crystal	space group	system	method	result
LiMn14Ni4IrO20	P2_1/m, monoclinic	(001) face	an ML model of the study of adsorption in HSE06+D4 (starting from r2SCAN's structures)	ΔE_ads(CO) at the HSE06-D4 level -1.75 eV
HoAl3(GaO3)4	R32, rhombohedral	-	ML-DFT (r2SCAN)	electron effective mass m* 0.37 mₑ